Learned estimates of DFT results (not simulated directly).

Compound; Space group; Case; Functional; Remark; Result
ZnK4As2; #166; Li-for-Zn substitution (Li_{Zn}); ML-r2SCAN+rVV10 with HSE06 band edges; further charges may be stable; acceptor ionization energy (0/−1) 0.87 eV
amorphous Si-W-B-O-N (cation ratio Si:W:B = 43:33:24, N/(N+O) = 0.48); -; -; ML-r²SCAN; a learned potential made the glass; low-frequency dielectric constant 8.8
β-Ga1.75In0.25O3/β-Ga0.5Al1.5O3 heterostructure, coherently strained to (−201)-oriented β-Ga2O3; -; -; an ML model of a dielectric-dependent hybrid+SOC; this method failed a lab check; ΔEv (β-In0.25Ga1.75O3 relative to β-Al1.5Ga0.5O3) 0.50 eV
Li2Sr2(SO4)3; Pbcn; O vacancy; ML-HSE06; further charges may be stable; (+1/0) charge transition level above the VBM 1.80 eV